tetragonal Sr2Mg2As2O (#139) by ML-r²SCAN → electronic permittivity 7.14